Nb8Rh23Be (space group P4/mmm) by ML-r2SCAN => estimated band gap 0.00 eV
glassy (Y2O3)0.604(Nb2O5)0.16(Al2O3)0.123(SiO2)0.113 by ML-r2SCAN+rVV10 (remark: a learned potential made the glass) => Young's modulus 111 GPa
Ba4ThO6 (space group R-3c, #167) by ML-r2SCAN (remark: without LO-TO splitting) => top optical phonon 531 cm-1
YZn12/In2AsP(001) interface by ML-r2SCAN => interface energy 0.50 J/m²